Approximate values from a learned model for real and hypothetical materials:

Compound & Space group & Theory & Remark & κ_ph,min [W/mK] \\
\hline
Hg2MnS4 & Pnma & ML-r2SCAN+rVV10 & probably metallic, and in good metals electrons carry most of the heat & 0.38 \\
YRh3Si3 & I4/mmm & ML-r2SCAN & probably metallic, and in good metals electrons carry most of the heat & 1.2 \\